Surrogate-model predictions

I4/mcm Ta2Ni(110) on I4/mcm TiSb2(101) | ML-estimated r2SCAN+rVV10 | work of separation: 3.5 J/m²
P4/mmm NbIr(100) on Pnnm Pd2B(101) | ML-estimated r2SCAN+rVV10 | work of separation: 4.4 J/m²
Rh2O3(100)/WO3(001) | ML-estimated r2SCAN+rVV10 | work of separation: 1.1 J/m²
Pm-3m FeNi3(111) on P-3m1 Er2O2Se(0001) | ML-estimated r2SCAN+rVV10 (remark: this method failed a lab check: work of separation) | work of separation: 1.6 J/m²
GaAs(100)/LaCrO3(001) | ML-estimated r2SCAN+rVV10 | work of separation: 1.1 J/m²
RuAl(110) bonded to Sn-terminated Ti2SnC(0001) | ML-estimated r2SCAN+rVV10 (remark: this method has passed no lab check, and failed one on pairs that react) | work of separation: 3.1 J/m²
V3Sb(110)/Hf(0001) | ML-estimated r2SCAN+rVV10 | work of separation: 4.3 J/m²
Fm-3m Ag(111) on Cmcm NiB(111) | ML-estimated r2SCAN+rVV10 | work of separation: 2.3 J/m²
ScAl3(110)/SrAg5(0001) | ML-estimated r2SCAN+rVV10 | work of separation: 2 J/m²
In(110)/LaS(100) | ML-estimated r2SCAN+rVV10 | work of separation: 1.1 J/m²
P63/mmc Zr2InN(10-10) on Pm-3m LaSn3(100) | ML-estimated r2SCAN+rVV10 | work of separation: 1.4 J/m²
Li2CN2(100)/SnO2(110) | ML-estimated r2SCAN+rVV10 | work of separation: 1.2 J/m²
YIr2(111)/TmOI(001) | ML-estimated r2SCAN+rVV10 (remark: this method failed a lab check: work of separation) | work of separation: 1 J/m²
R-3m Sb(01-15) on Fddd RuAl2(101) | ML-estimated r2SCAN+rVV10 (remark: this method failed a lab check: work of separation) | work of separation: 1.4 J/m²
Pm-3m ScPd3(111) on P6/mmm LaZn5(0001) | ML-estimated r2SCAN+rVV10 | work of separation: 3.4 J/m²
P6/mmm NbB2(0001) on I4/mcm CoSn2(110) | ML-estimated r2SCAN+rVV10 | work of separation: 3.7 J/m²
Cu(100)/YF3(111) | ML-estimated r2SCAN+rVV10 (remark: this method failed a lab check: work of separation) | work of separation: 0.6 J/m²
YP(100)/Mo2GaC(0001) | ML-estimated r2SCAN+rVV10 | work of separation: 3 J/m²
PtGe(001)/Tm(10-10) | ML-estimated r2SCAN+rVV10 | work of separation: 4.1 J/m²
TiAl3(101)/V6Si5(010) | ML-estimated r2SCAN+rVV10 | work of separation: 3.6 J/m²
P2O5(100)/CdO(100) | ML-estimated r2SCAN+rVV10 | work of separation: 0.3 J/m²
Al(001) bonded to diamond-structured C(001) | ML-estimated r2SCAN+rVV10 (remark: this method failed its lab check) | work of separation: 2.7 J/m²
LaNbO4(110)/Th3N4(0001) | ML-estimated r2SCAN+rVV10 | work of separation: 1.3 J/m²
AlTi4N3(0001)/BaPd(111) | ML-estimated r2SCAN+rVV10 | work of separation: 2.6 J/m²